# Properties predicted by machine learning for real and hypothetical materials

ML-DD-RSH-CAM run on Au₂O₃ (digold trioxide) (Fdd2), substitutional La impurity at the Au site (remark: further charges may be stable) finished: transition level above valence band (+1/0) = 0.85 eV
ML-r2SCAN+rVV10 run on BeMn2Te4 (P-1) finished: predicted band gap = 0.00 eV